# ML estimates for known or invented materials (not first-principles results)

Be4Zn2CdMgTe8 [No. 1] by ML-DFT-HSE06 => estimated bandgap energy 2.8 eV
KNaSi2 [I41/acd] by ML-DFT-r2SCAN => average electron effective mass 0.6 m₀
ErRa2O3Cl [No. 129], F replacing Cl by ML-r2SCAN with HSE06 band edges (remark: further charges may be stable; 4f levels left out) => (0/+1) thermodynamic transition level above the valence band edge 2.8 eV
amorphous Ge36Si27S37 by ML-DFT-HSE06 (remark: a learned potential made the glass) => estimated electronic gap not counting tail states 1.9 eV
La12ThSiAs10Se3 [I4/mmm], neutral Th vacancy, Th-rich by ML-r2SCAN+rVV10 => E_form 5.4 eV
Sr2InIO6 [C2/m] by ML-r2SCAN+rVV10 => average linear thermal expansion coefficient at room temperature 10 10⁻⁶/K
cubic BaTe (100)/monoclinic Sc2Si2O7 (010) interface by ML-r2SCAN+rVV10 (remark: this method failed a lab check) => W_sep 0.9 J m-2
In0.5Ga0.5P/In0.1875Al0.625Ga0.1875As0.4375Sb0.5625 on Si(001) by ML-HSE06 + spin-orbit coupling (remark: this method failed a lab check) => conduction band step from the first layer to the second layer -0.1 eV
HoNdB2N4 [No. 155], (01-12) surface plane by ML-DFT-PBEsol (remark: 4f levels left out) => ionization energy 3.2 eV
cubic KCl (110)/cubic ZrMo2 (100) interface by ML-r2SCAN+rVV10 (remark: this method failed a lab check) => W_sep 0.9 J m-2
Ba2Hf2Mn2Ga3Hg3 [P-1] by ML-DFT-r2SCAN => Drude plasma energy ħΩ_p 2.0 eV
Ca3BPSe2O [No. 149], B antisite on the P site, under the most favorable growth conditions for the defect by ML-r2SCAN with HSE06 band edges (remark: further charges may be stable) => E_form (E_F at midgap) 3.6 eV
Cd3V6Ti8Tm3 [No. 38] by ML-DFT-r2SCAN => average linear thermal expansion coefficient at room temperature 10 10⁻⁶/K
a-(ZrO2)0.402(TiO2)0.351(SiO2)0.216(Al2O3)0.031 by ML-r2SCAN+rVV10 (remark: a learned potential made the glass) => formation energy relative to the pure elements -3.3 eV/atom
TaMn2AlSr4O12 [No. 139] by ML-DFT-HSE06 => estimated bandgap energy 2.3 eV
In0.625Ga0.375P/In0.25Al0.25Ga0.5As0.0625P0.9375 on Si0.6875Ge0.3125(001) by ML-HSE06 + spin-orbit coupling (remark: this method failed a lab check) => valence band step from the second layer to the first layer 0.2 eV